Estimated by a model fitted to DFT

surrogate HSE06 run on alpha-Al2O3 [R-3c], 1NN complex of Be on the Al sublattice with the O_Al substitutional defect (remark: shallow levels aren't counted) finished: transition level below conduction band (0/-1) = 4.48 eV